Machine-learning estimates for known or invented materials (not calculations):

| Crystal | Symmetry | System | Theory | Unrelaxed formation energy [eV] |
|---|---|---|---|---|
| Sr3SiO5 | I4/mcm, tetragonal | V_Sr^{0}, Sr-rich growth conditions | ML-r2SCAN | 9.0 |
| Na2InGaTe4 | I-42m, tetragonal | V_Ga^{0}, Ga-rich growth conditions | ML-r2SCAN+rVV10 | 3.45 |
| OsO2 | Pa-3, cubic | V_Os^{0}, Os-rich growth conditions | ML-r2SCAN | 4.60 |
| Na2TeO3 | P1, triclinic | V_O^{0}, O-rich growth conditions | ML-r2SCAN | 3.53 |